A fitted model's guesses for real and hypothetical materials (not first-principles results):

ML-r2SCAN+rVV10, from the Fermi surface gives Li15Si9Pd11AgSn12 [P3m1, No. 156] a direction-averaged plasma frequency of 4.76 eV.

ML-r2SCAN+rVV10 gives S/Sr site exchange in SrMg24Zn7S32 [P-43m, No. 215] (charge: 0) an energy cost of swapping two nearby atoms of 5.06 eV.

ML-r2SCAN+rVV10 gives a cubic LaZn(111)/cubic zinc selenide (100) stack, fit 2 (remark: this method failed a lab check) an interfacial work of separation of 2.14 J m⁻².

ML-r2SCAN with HSE06's shift gives a-Ga20Ge20Se60 (remark: a learned potential made the glass; this method failed a lab check) a predicted E_g (Tauc) of 1.52 eV.

ML-r2SCAN gives RbSb(VO4)2 [R32, No. 155] an average electron effective mass of 3.4 m₀.

ML-r2SCAN+rVV10 gives BeSiS3 [C2221] a direction-averaged phonon thermal conductivity of the isotopically pure crystal at 300 K from the Boltzmann transport equation with r2SCAN of 22.8 W/m-K.

ML-HSE06 predicts that the Ce2Rh2O7(111) surface [Fd-3m, No. 227] (from the bulk band edges) has a VBM depth below vacuum of 5.74 eV.

ML-r2SCAN predicts that a-Zn49S28Te23 (remark: a learned potential made the glass) has a low-frequency dielectric constant of 14.5.

ML-r2SCAN+rVV10 with HSE06 band edges predicts that P-3m1 Ni2In3(10-10) on Ia-3 Sc2O3(110) (remark: this method failed a lab check) has a Schottky barrier Φ_n of 1.99 eV.

ML-r2SCAN+rVV10 gives a-S45Ge38As17 (remark: a learned potential made the glass) an E-modulus of 31.2 GPa.

ML-r2SCAN+rVV10 with HSE06 band edges predicts that a chromium(100) contact to monolayer lead iodide (remark: this method failed a lab check) has a Schottky barrier Φ_n of 1.20 eV.

ML-r2SCAN+rVV10 predicts that LaYAsSe [R3m, No. 160] has a bulk modulus B of 79 GPa.

ML-r2SCAN+rVV10 with HSE06 band edges gives an indium(101) contact to monolayer α-In2Se3 (tetrahedral indium down) (remark: this method failed a lab check) a Schottky barrier Φ_n of 0.15 eV.

ML-BEEF-vdW, on RPBE's structures gives the Sc3TaN4(10-17) surface [R-3m, No. 166] a BEEF-vdW hydrogen adsorption energy E_ads of -0.66 eV.

ML-r2SCAN gives a platinum manganese electrode on amorphous alumina, with 2 O/nm² at the interface (remark: a learned potential made the glass; this method failed a lab check) an effective workfunction Φ_eff of 5.13 eV.

ML-r2SCAN predicts that a (130)-oriented surface of AgSnO(VO4) [C2/c, No. 15] has a surface energy per unit area of 0.79 J m⁻².